Rough figures, taken from calculations and perturbed at random.

Next is the interface of Si0.5Ge0.5 on Si(111) (remark: the alloy is an ordered stand-in), where approximate HSE06 hybrid DFT puts the valence band offset (Si0.5Ge0.5 less Si) at 0.25 eV.
For the interface of AlN grown on (0001) GaN, the approximate r2SCAN meta-GGA valence band offset (AlN less GaN) is about -0.35 eV.
Estimated valence band offset (Ge less Si) for the Ge-on-Si(110) heterointerface (approximate HSE06 hybrid DFT): 0.94 eV.
Modelling the interface of Si0.75Ge0.25 on Si(001) (remark: the alloy is an ordered stand-in) with approximate r2SCAN meta-GGA, one finds that the valence band offset (Si0.75Ge0.25 less Si) is -0.11 eV.
At the approximate r2SCAN meta-GGA level, the valence band offset (GaAs less Ge) for the GaAs-on-Ge(001) heterojunction is about -0.7 eV.
The valence band offset (Si0.75Ge0.25 less Si) that approximate r2SCAN meta-GGA assigns to the interface of Si0.75Ge0.25 on Si(110) (remark: the alloy is an ordered stand-in) is about 0.36 eV.
The approximate r2SCAN meta-GGA prediction for the valence band offset (Si0.5Ge0.5 less Si) of the Si0.5Ge0.5-on-Si(111) heterojunction (remark: the alloy is an ordered stand-in) is 0.42 eV.
For reference, the approximate HSE06 hybrid DFT valence band offset (In0.5Ga0.5As less InP) for the interface of In0.5Ga0.5As grown on (001) InP is about 0.28 eV.
As for the Si0.75Ge0.25-on-Si(001) heterojunction (remark: the alloy is an ordered stand-in), the valence band offset (Si0.75Ge0.25 less Si) with approximate r2SCAN meta-GGA comes out at about 0.1 eV.
